Calculated results with some random noise added

With approximate HSE06, we obtain for Al on Hf's site next to Mg on Hf's site in monoclinic HfO2 (P21/c) a binding energy (positive if they attract) (Al_Hf(-1) + Mg_Hf(-2) → Al_Hf–Mg_Hf(-3)) of -0.21 eV.
With approximate HSE06, we obtain for calcium at the gallium position neighboring boron at the gallium position in wurtzite GaN a binding energy (positive if they attract) (B_Ga(0) + Ca_Ga(-1) → B_Ga–Ca_Ga(-1)) of 0.36 eV.